formula & symmetry & system & method & remark & result \\
\hline
Ge2ON2 & Cmc21 & - & ML-r2SCAN, averaged at 300 K, over all directions & - & direction-averaged hole mass 2.74 m0 \\
IrCu$_8$S$_8$ & #6 & - & ML-DFT-r2SCAN & - & rigidity modulus 27.1 GPa \\
non-crystalline arsenic-selenium-sulfur (8 at.% As, 40 at.% Se and 52 at.% S) & - & - & ML-r2SCAN+rVV10 & a learned potential made the glass & ΔE$_f$ 0.08 eV atom⁻¹ \\
AgCuY$_3$ & #63 & - & ML-DFT-r2SCAN & - & estimated E$_g$ 0.00 eV \\
Pd$_9$Ni$_4$Mg$_6$Ca$_6$ & #119 & (301)-oriented surface & ML-DFT-r2SCAN & - & γ$_{surf}$ 1.06 J/m^2 \\
Co2GaF7 & P-1 & - & ML-DFT-r2SCAN & - & estimated E$_g$ 1.77 eV \\
HgRbF$_3$ & #221 & F/Rb site exchange, charge: 0 & ML-DFT-r2SCAN & - & formation energy of a close antisite pair 3.18 eV \\
SnMgAsP & #9 & - & ML-DFT-HSE06 & - & low-frequency dielectric constant 10.9 \\
face-centered cubic Pt(110)/rhombohedral Cs$_2$O(0001) interface & - & - & ML-r2SCAN+rVV10 with HSE06 band edges & this method failed a lab check & n-SBH 1.69 eV \\
amorphous Sb20Si19Se61 & - & - & ML-r2SCAN with HSE06's shift & a learned potential made the glass; this method failed a lab check & estimated optical gap E$_{opt}$ from Tauc extrapolation 1.77 eV \\
K2Mg2BiSb & P4mm & (110) surface, from the bulk band edges & ML-r2SCAN+rVV10 & - & ionization energy 3.29 eV \\
Lu2AuZn & Fm-3m & - & ML-DFT-r2SCAN & - & bulk modulus B$_0$ 90 GPa \\